Estimates, from a fitted model

# ML-estimated Vickers hardness H_V [GPa]; ML-estimated mean atomic volume [Å³]; ML-estimated compression modulus [GPa]
Li2Ca0.05Ba0.95Si, 2.16 24.6 30
Ti2BO, 15.3 10.41 220
Co3S2, 3.86 13.14 130
CdSiSb2, 4.16 29.2 56
NdNiSi, 5.2 19.24 110
Sn4Ir3, 5.9 19.38 150
Mn4Mo3, 7.6 13.57 170
Ga4GeC4, 9.2 13.37 130
GdTaSi, 5.7 20.6 100
BePbS2, 1.83 20.3 49
B12Nb, 30.8 7.60 240
Ta0.69W0.31C, 16.2 10.74 360
Na5Sc3I3.5F10.5, 2.00 19.94 33
GdAu12, 1.79 17.96 140
V0.8Si0.2B, 25.4 9.26 250
Ti0.4Ag1.6AlC, 4.89 13.82 130